Machine-learning estimates, not calculations

{"compound": "α-Al2O3", "system": "Si on Al's site next to Sn on Al's site", "method": "ML-estimated HSE06", "binding energy (positive if they attract) (Fermi level at mid-gap) [eV]": -0.4}
{"compound": "monoclinic ZrO2", "space_group": "P21/c", "system": "Mn atom at an interstitial site beside Cl substituting for O", "method": "surrogate HSE06", "binding energy of the complex formed via Cl_O(+1) + Mn_i(+4) → Cl_O–Mn_i(+5) [eV]": -0.56}
{"compound": "4H-SiC", "system": "nearest-neighbour configuration of Ga occupying one Si site and the Au-on-C substitution", "method": "ML-HSE06", "fixed-charge binding energy (q = +2) [eV]": 1.46}
{"compound": "monoclinic HfO2", "system": "Zr occupying one Hf site as a nearest neighbour of the H_i defect", "method": "estimated HSE06", "binding energy of the neutral pair [eV]": 0.21}
{"compound": "wurtzite ZnO", "system": "single Cu atom replacing Zn as a nearest neighbour of the Ge_Zn substitutional defect", "method": "ML-predicted HSE06", "association energy for Cu_Zn(0) + Ge_Zn(+1) → Cu_Zn–Ge_Zn(+1) [eV]": 0.62}
{"compound": "SiGe, ordered as zinc blende (the real alloy is random)", "system": "1NN complex of one Be atom in an interstitial position with one Al atom in place of a host Ge atom", "method": "ML-estimated HSE06", "energy gain upon Al_Ge(-1) + Be_i(+2) → Al_Ge–Be_i(+1) [eV]": 0.97}
{"compound": "wurtzite AlN", "space_group": "P63mc", "system": "Li in place of one Al atom paired with a Co_i interstitial", "method": "estimated HSE06", "complex binding energy, Li_Al(-1) + Co_i(+1) → Li_Al–Co_i(0) [eV]": 2.94}
{"compound": "wurtzite GaN", "system": "C on Ga's site next to interstitial Ga", "method": "ML-estimated HSE06", "charge-conserving binding energy for C_Ga(+1) + Ga_i(+1) + e⁻ → C_Ga–Ga_i(+1) [eV]": 3.98}
{"compound": "silicon", "system": "extra, interstitial Si atom paired with a Si_i interstitial", "method": "surrogate HSE06", "binding energy (positive if they attract) (Si_i(0) + Si_i(0) → Si_i–Si_i(0)) [eV]": 3.64}
{"compound": "hexagonal GeO2", "system": "Ag-on-Ge substitution next to S substituting for O", "method": "estimated HSE06", "charge-neutral pair binding energy [eV]": 3.52}
{"compound": "β-Ga2O3", "system": "Nb on Ga's site next to S on O's site", "method": "ML-estimated HSE06", "Fermi-level-dependent binding energy at the host's own trapped hole's level [eV]": -1.99}